# ML estimates (not first-principles results)

Compound & Symmetry & Theory & Result \\
\hline
Li$_2$FeRhO$_4$ & I$\bar{4}$m2, tetragonal & ML-HSE06, on the structure from r²SCAN+U & electronic contribution to the dielectric constant 5.8 \\
CaZn$_2$Mo & Pnma, orthorhombic & ML-DFT (r2SCAN) & modulus of rigidity 34 GPa \\